Machine-learning estimates, not calculations

| formula | space group | system | functional | result |
|---|---|---|---|---|
| 3C-SiC | - | Be replacing a Si atom next to In substituting for C | estimated HSE06 | binding energy (positive if they attract) (between neutral defects) 3.68 eV |
| InGaZnO4 | P2/m | La substituting for In paired with P substituting for Zn, an ordered alloy | surrogate HSE06 | charge-conserving binding energy for La_In(0) + P_Zn(+3) → La_In–P_Zn(+3) 0.2 eV |
| beta-Ga2O3 | C2/m | Lu on Ga's site next to interstitial N | ML-HSE06 | binding energy (attraction positive) for Lu_Ga(0) + N_i(+2) → Lu_Ga–N_i(+2) 0 eV |
| polar orthorhombic HfO2 | - | W_Hf-O_i pair | ML-predicted HSE06 | binding energy of the -5 complex -0.22 eV |
| diamond-cubic Ge | Fd-3m | nearest-neighbor pair of a Mn_i interstitial and a missing germanium atom | ML-predicted HSE06 | binding energy (positive if they attract) (v_Ge(-1) + Mn_i(+1) → v_Ge–Mn_i(0)) 2.44 eV |
| bixbyite In2O3 | Ia-3 | nearest-neighbor pair of N substituting for O and a Be atom occupying an In site | ML-predicted HSE06 | complex binding energy, Be_In(-1) + N_O(+2) → Be_In–N_O(+1) 2.08 eV |
| BN | F-43m | Ni_i interstitial paired with a Ni interstitial | ML-estimated HSE06 | Fermi-level-dependent binding energy at the conduction band's bottom 1.02 eV |
| alpha-Al2O3 | R-3c | nearest-neighbour configuration of the Co_i defect and one Ti atom in place of a host Al atom | ML-predicted HSE06 | binding energy (positive if they attract) (Ti_Al(+1) + Co_i(+1) → Ti_Al–Co_i(+2)) -0.18 eV |
| monoclinic ZrO2 | - | substitutional In on the Zr sublattice next to an extra, interstitial Co atom | ML-predicted HSE06 | charge-conserving binding energy for In_Zr(-1) + Co_i(+2) → In_Zr–Co_i(+1) 0.73 eV |
| α-quartz SiO2 | - | Ge_Si-Sb_Si complex | estimated HSE06 | binding energy (positive if they attract) (Ge_Si(0) + Sb_Si(+1) → Ge_Si–Sb_Si(+1)) -0.01 eV |
| zinc-blende InP | F-43m | Si_P substitution beside cadmium replacing an indium atom | ML-predicted HSE06 | fixed-charge binding energy for Cd_In(-1) + Si_P(-1) → Cd_In–Si_P(-2) -0.45 eV |
| wurtzite ZnO | - | N at an interstitial site paired with Li substituting for Zn at nearest-neighbour distance | surrogate HSE06 | fixed-charge binding energy (q = +1) 1.98 eV |